Rough figures, taken from calculations and perturbed at random.

The approximate HSE06 hybrid DFT E_bind (isolated defects minus complex) for C_Si⁰ + Ge_Si⁰ -> (C_Si-Ge_Si)⁰ for the Ge-C pair (Ge_Si–C_Si) in alpha-quartz silicon(IV) oxide (P3221) is 0.2 eV.
Next is Be on C's site next to Sn on C's site in C (Fd-3m), where approximate HSE06 hybrid DFT puts the acceptor level (0/-1) above Ev at about 4.9 eV.
In this work, the band offset shift (In0.5Ga0.5P − GaAs) for scandium substituted for gallium or indium at the interface between In0.5Ga0.5P and the GaAs(001) substrate (at a coverage of 1.56 × 10¹⁴ atoms cm⁻²) at the approximate HSE06 hybrid DFT level is 0.04 eV.
Density functional theory with approximate r2SCAN+rVV10 puts the work of separation for cubic Nb3Pt(100) deposited on β-W(100) at about 7.19 J m⁻².
[approximate r2SCAN meta-GGA] The lowest total energy found for defects 4.35 Å apart minus that of the nearest pair in the +4 charge state for F on C's site next to P on C's site in 4H-SiC (P63mc) (remark: F_C–P_C(+4) may not be converged) is about -0.22 eV.
Approximate HSE06 hybrid DFT migration energy in the (0 0 1) plane for N_i diffusion in bulk 2H-tungsten(IV) sulfide (P63/mmc, charge state 0, unpaired electrons: 1): about 3.4 eV.
When the H-vacancy pair (H_i–Va_Mg) in periclase (magnesium monoxide) is treated with approximate HSE06 hybrid DFT, the E_bind (isolated defects minus complex) for Va_Mg⁻¹ + H_i⁺¹ -> (Va_Mg-H_i)⁰ is 2.53 eV.
